Estimates from a network trained on simulations for known or invented materials.

At the ML-DFT-r2SCAN level, the (101) surface of Ca<sub>2</sub>IrS<sub>4</sub> (space group I4/mmm) shows a work function of 4.85 eV.
At the ML-DFT-r2SCAN level, the (001) surface of CeSiTe (space group I4/mmm) shows a work function of 4.94 eV.